These calculated values have been blurred a little, so none is exact.

The vacancy formation energy for titanium-vacancy-assisted migration of titanium-site tin in hcp titanium, according to approximate r2SCAN meta-GGA, is 3.0 eV.
The approximate r2SCAN meta-GGA prediction for the vacancy formation energy of tantalum-vacancy-assisted migration of tantalum-site ruthenium in bcc elemental tantalum is 3.09 eV.
We consider tantalum-vacancy-assisted migration of tantalum-site gold in bcc elemental tantalum, for which the approximate r2SCAN meta-GGA vacancy formation energy is about 2.95 eV.
The short answer is that the approximate r2SCAN meta-GGA vacancy formation energy for ruthenium-vacancy-assisted migration of ruthenium-site vanadium in hcp elemental ruthenium is 2.72 eV.
At the approximate r2SCAN meta-GGA level, the vacancy formation energy for iridium-vacancy-assisted migration of iridium-site rhenium in fcc iridium is 1.61 eV.
Note that the approximate r2SCAN meta-GGA vacancy formation energy for gold-vacancy-assisted migration of gold-site indium in fcc gold is about 0.4 eV.
Entry for platinum-vacancy-assisted migration of platinum-site titanium in fcc platinum (remark: The lowest form has the vacancy as far from the guest as the definition allows, so they may repel, and be kept together only by the definition): approximate r2SCAN meta-GGA vacancy formation energy = about 0.4 eV.
With the approximate r2SCAN meta-GGA functional, the vacancy formation energy for platinum-vacancy-assisted migration of platinum-site magnesium in fcc platinum works out to 0.50 eV.
Estimated vacancy formation energy for gold-vacancy-assisted migration of gold-site nickel in fcc gold (remark: 2 of the search's elastic bands or relaxations gave no result, which could hide a lower path) (approximate r2SCAN meta-GGA): about 0.8 eV.
For a system consisting of Nb migration by the vacancy mechanism in Al (Fm-3m, fcc, on Al's site, paired with a vacancy of Al), the approximate r2SCAN meta-GGA vacancy formation energy is about 0.83 eV.
For the vacancy formation energy of ruthenium-vacancy-assisted migration of ruthenium-site manganese in hcp elemental ruthenium, approximate r2SCAN meta-GGA yields 3.00 eV.
If approximate r2SCAN meta-GGA is used for Cr migration by the vacancy mechanism in Al (Fm-3m, fcc, on Al's site, paired with a vacancy of Al) (remark: The lowest form has the vacancy as far from the guest as the definition allows, so they may repel, and be kept together only by the definition), the resulting vacancy formation energy is about 0.5 eV.
System: iridium-vacancy-assisted migration of iridium-site germanium in fcc iridium; functional: approximate r2SCAN meta-GGA; vacancy formation energy: 1.6 eV.
The vacancy formation energy for platinum-vacancy-assisted migration of platinum-site molybdenum in fcc platinum, according to approximate r2SCAN meta-GGA, is about 0.78 eV.
The vacancy formation energy that approximate r2SCAN meta-GGA assigns to iridium-vacancy-assisted migration of iridium-site chromium in fcc iridium is about 1.70 eV.
